# Machine-learning estimates (not calculations)

## Pr4Sb2H5 [Immm]
ML-r2SCAN results
elastic constant (C44): 37 GPa